These calculated values have been blurred a little, so none is exact

approximate DFT-r2SCAN run on rutile SnO2 [P42/mnm], Ni(i) diffusion, +2 charge state, unpaired electrons: 2 (remark: By the program's test, r2SCAN's top is a crossing of two electronic states, and not a smooth saddle) finished: migration barrier (along [0 0 1]) = 0.69 eV
approximate DFT-r2SCAN run on hexagonal BN [P63/mmc], migration of the C(N)–v(N) pair, neutral finished: migration barrier (in all three dimensions) = 6.26 eV
approximate DFT-r2SCAN run on rutile TiO2 [P42/mnm], Pd(i) diffusion, +2 charge state finished: migration barrier (along [0 0 1]) = 0.81 eV
approximate DFT-r2SCAN run on zinc-blende ZnS [F-43m], Si(i) diffusion, neutral (remark: At the highest saddle the closed shell isn't the lowest electronic state) finished: migration barrier (in all three dimensions) = 0.95 eV
approximate DFT-r2SCAN run on bulk 2H-MoS2 [P63/mmc], N(i) diffusion, neutral, unpaired electrons: 1 finished: migration barrier (within the (0 0 1) plane) = 2.55 eV
approximate DFT-HSE06 run on bixbyite Y2O3 [Ia-3], Ru(i) diffusion, +2 charge state (remark: At the highest saddle the closed shell isn't the lowest electronic state; If the spin changes on the way, to 2 unpaired electrons, the barrier in r2SCAN could be as low as 3.00 eV; If the spin changes on the way, to 2 unpaired electrons, the barrier in HSE06 could be as low as 3.08 eV; If the spin changes on the way, to 4 unpaired electrons, the barrier in r2SCAN in the smaller cell could be as low as 3.35 eV) finished: migration barrier (in all three dimensions) = 4.1 eV
approximate DFT-r2SCAN run on polar orthorhombic HfO2 [Pca21], migration of the Ta(Hf)–v(Hf) pair, -3 charge state finished: migration barrier (along [0 0 1]) = 2.8 eV
approximate DFT-r2SCAN run on GaP, B(i) diffusion, +1 charge state finished: migration barrier (in all three dimensions) = 0.62 eV
approximate DFT-r2SCAN run on GaN, F(i) diffusion, -1 charge state finished: migration barrier (along [0 0 1]) = 2.15 eV
approximate DFT-r2SCAN run on ordered crystalline InGaZnO4 [P2/m], Ca(i) diffusion, +2 charge state finished: migration barrier (along [0 1 0]) = 1.45 eV
approximate DFT-r2SCAN run on corundum Al2O3 [R-3c], Ta(i) diffusion, +5 charge state (remark: 1 of the search's elastic bands or relaxations gave no result, which could hide a lower path; In r2SCAN a form with the displaced host atom further from the guest, or the host further rearranged, lies up to 0.3 eV below the lowest compact form) finished: migration barrier (along [0 0 1]) = 5.02 eV
approximate DFT-r2SCAN run on W, migration of the Cu(W)–v(W) pair finished: migration barrier (in all three dimensions) = 2.14 eV
approximate DFT-HSE06 run on hexagonal La2O3 [P-3m1], Pt(i) diffusion, +2 charge state finished: migration barrier (within the (0 0 1) plane) = 2.15 eV
approximate DFT-HSE06 run on BAs [F-43m], C migration by the interstitial mechanism, zinc-blende, charge 0, unpaired electrons: 2 (remark: If the spin changes on the way, to 0 unpaired electrons, the barrier in r2SCAN could be as low as 0.84 eV; If the spin changes on the way, to 0 unpaired electrons, the barrier in HSE06 could be as low as 0.78 eV) finished: migration barrier (in all three dimensions) = 1.08 eV
approximate DFT-r2SCAN run on TiSi2 [Fddd], Au migration by the vacancy mechanism, C54, on Ti's site, paired with a vacancy of Ti finished: migration barrier (along [0 1 1]) = 4.89 eV
approximate DFT-r2SCAN run on bixbyite In2O3 [Ia-3], H(i) diffusion, +1 charge state finished: migration barrier (in all three dimensions) = 0.39 eV
approximate DFT-r2SCAN run on GaSb [F-43m], Ta migration by the interstitial mechanism, zinc-blende, charge +1, unpaired electrons: 2 (remark: The search reached its limit of time before it had tried every likely hop, so a lower path is likelier than usual) finished: migration barrier (in all three dimensions) = 1.31 eV
approximate DFT-HSE06 run on ordered ferroelectric Hf0.5Zr0.5O2 [Pc], Zn(i) diffusion, neutral finished: migration barrier (along [1 0 0]) = 1.43 eV
approximate DFT-HSE06 run on ordered zinc-blende Si0.5Ge0.5 [F-43m], B(i) diffusion, +1 charge state finished: migration barrier (in all three dimensions) = 0.44 eV
approximate DFT-r2SCAN run on 3C-SiC [F-43m], Mn(i) diffusion, +1 charge state (remark: At the highest saddle the closed shell isn't the lowest electronic state; If the spin changes on the way, to 4 unpaired electrons, the barrier in r2SCAN could be as low as 2.45 eV; If the spin changes on the way, to 4 unpaired electrons, the barrier in HSE06 could be as low as 2.24 eV; If the spin changes on the way, to 2 unpaired electrons, the barrier in r2SCAN in the smaller cell could be as low as 3.25 eV) finished: migration barrier (in all three dimensions) = 3.41 eV
approximate DFT-r2SCAN run on rhombohedral YOF [R-3m], migration of the Fe(Y)–v(Y) pair, -3 charge state, unpaired electrons: 5 finished: migration barrier (within the (0 0 1) plane) = 3.35 eV